Machine-learning estimates, not calculations

{"formula": "monoclinic ZrO2", "case": "nearest-neighbor pair of tantalum substituting for zirconium and substitutional phosphorus on the zirconium sublattice", "xc": "ML-estimated HSE06", "pair binding energy for a Fermi level at mid-gap [eV]": 0.19}
{"formula": "silicon", "case": "Sr_Si-H_i pair", "xc": "surrogate HSE06", "energy lowering upon pairing, Sr_Si(0) + H_i(-1) → Sr_Si–H_i(-1) [eV]": 1.78}
{"formula": "wurtzite BeO", "case": "nearest-neighbour configuration of substitutional Nb on the Be site and Ca occupying one Be site", "xc": "ML-estimated HSE06", "charge-neutral pair binding energy [eV]": 0.5}
{"formula": "3C-SiC", "case": "complex formed by a substitutional Be impurity at the Si site and an interstitial vanadium atom", "xc": "ML-estimated HSE", "binding energy of the complex for Be_Si⁻ + vanadiumᵢ³⁺ ⇌ (Be_Si-vanadiumᵢ)²⁺ (energy cost of separating the pair) [eV]": 3.48}
{"formula": "Ge-I", "case": "1NN complex of one B atom in place of a host Ge atom with the Sb-on-Ge substitution", "xc": "ML-HSE06", "binding energy (positive if they attract) (between neutral defects) [eV]": 1.09}
{"formula": "2H-WS2", "case": "Ta replacing a W atom beside Mo on the W site", "xc": "ML-estimated HSE06", "binding energy with the Fermi level at the conduction band's bottom [eV]": -0.16}
{"formula": "zinc-blende GaAs", "case": "F_As-S_As pair", "xc": "estimated HSE06", "binding energy of the -1 complex [eV]": 1.06}
{"formula": "zinc-blende InP", "case": "P in place of one In atom paired with substitutional Sr on the In sublattice", "xc": "surrogate HSE06", "binding energy in the neutral charge state [eV]": 1.75}
{"formula": "cubic Sc2O3", "sg": "Ia-3", "case": "extra Fe atom between lattice sites as a nearest neighbour of the Li_i defect", "xc": "ML-estimated HSE06", "binding energy (positive if they attract) (Fe_i(+2) + Li_i(+1) → Fe_i–Li_i(+3)) [eV]": -0.34}
{"formula": "α-quartz SiO2", "case": "K_Si-P_O pair", "xc": "ML-HSE06", "binding energy when E_F lies at the valence band's top [eV]": 7.56}
{"formula": "bixbyite Y2O3", "case": "nearest-neighbor pair of a zirconium atom occupying an yttrium site and substitutional sulfur on the oxygen sublattice", "xc": "ML-estimated HSE06", "neutral complex dissociation energy [eV]": 0.57}
{"formula": "zinc-blende SiGe", "sg": "F-43m", "case": "Co_i-F_i pair, an ordered alloy", "xc": "surrogate HSE06", "binding energy (positive if they attract) (Co_i(+1) + F_i(-1) → Co_i–F_i(0)) [eV]": 0.62}
{"formula": "tetragonal SrTiO3", "sg": "I4/mcm", "case": "F on O's site next to Zr on Sr's site", "xc": "ML-estimated HSE06", "complex binding energy, F_O(+1) + Zr_Sr(0) → F_O–Zr_Sr(+1) [eV]": -0.07}
{"formula": "2H-WSe2", "case": "Cl at a site normally held by Se immediately neighbouring an extra Fe atom between lattice sites", "xc": "estimated HSE06", "pair binding energy at total charge +3 [eV]": -0.79}
{"formula": "diamond", "case": "complex of Sc at a site normally held by C and the P-on-C substitution at nearest-neighbour separation", "xc": "estimated HSE06", "energy gain upon P_C(+1) + Sc_C(0) → P_C–Sc_C(+1) [eV]": -0.29}
{"formula": "2H-MoS2", "sg": "P63/mmc", "case": "nearest-neighbour pair of substitutional Li on the Mo site and Cl on the S sublattice", "xc": "estimated HSE06", "binding energy (Fermi level at mid-gap) [eV]": 1.94}